## CaLaCoNiZn4 [P21/m]
ML-r2SCAN results
estimated band gap: 0.00 eV

## triclinic Cd₇AlP₁₆ [P1], temperature: 300
ML-r2SCAN results
lattice contribution to the thermal conductivity at 300 K (directional average, single isotope per element, r2SCAN + BTE): 4.4 W/(m K)

## monoclinic Al₃Sn₅B₂As₅O₂₀ [C2/c]
ML-r2SCANh results
ε_inf: 3.63

## rhombohedral Mg₅TeSe₃S [R3̄m]
ML-r2SCAN results
estimated band gap: 0.96 eV

## monoclinic Si₁₂Ag₄H₈SeS₃O₁₀ [P2₁/c], missing hydrogen atom (VH)
ML-r2SCAN+rVV10 with HSE06 band edges results
remark: further charges may be stable
ε(+/0) − E_v: 0.82 eV

## amorphous Sb65La28Al7 oxide
ML-r2SCAN results
remark: a learned potential made the glass
per-atom formation energy: -2.35 eV atom⁻¹

## β-Al₀.₂₅In₀.₂₅Ga₁.₅O₃/β-Y₂O₃ heterostructure (substrate: β-Ga₂O₃(001))
an ML model of a dielectric-dependent hybrid + spin-orbit coupling results
remark: this method failed a lab check
conduction band offset of β-Y₂O₃ with respect to β-Al₀.₂₅In₀.₂₅Ga₁.₅O₃: 1.89 eV

## rhombohedral Ti₁₅Ni₁₄Ir₄Rh [R3̄m]
ML-r2SCAN+rVV10 results
estimated band gap: 0.00 eV